To the reader: each result here is what a machine-learned model estimates the named functional would give, not a calculation or measurement. Some random noise has been added.

The ML-estimated HSE06 neutral-pair binding energy (positive when the pair is more stable than its separate neutral parts) for Ge containing Na at an interstitial site and the Sr-on-Ge substitution as nearest neighbours is about 2.23 eV.
The short answer is that the ML-estimated HSE06 neutral-pair binding energy for the nearest-neighbour configuration of an interstitial F atom and Mo at a site normally held by Ge in germanium is about 1.5 eV.
For the nearest-neighbour pair of substitutional Mg and a single Br atom replacing Ge in Ge, the binding energy (separated minus paired, all defects neutral) expected from ML-estimated HSE06 is 2.6 eV.
The ML-estimated HSE06 functional places the stepwise interstitial binding energy for a single Au interstitial trapped by a vacancy decorated with four Ga on adjacent substitutional sites in Ge (remark: all defects neutral) at 4.7 eV.
Modelling a cluster of four Mg substituted next to a vacancy in silicon after capturing the N_i defect (remark: all defects neutral) with ML-estimated HSE06, one finds that the interstitial-to-cluster binding energy is about 3.1 eV.
